TaCr2 on GaSb(001) / ML-r2SCAN with HSE06 band edges (remark: this method failed a lab check) / n-type barrier height 0.45 eV
zinc oxide [#64], (001) surface plane, from the bulk band edges / ML-r2SCAN+rVV10 / valence band maximum below the vacuum level 5.92 eV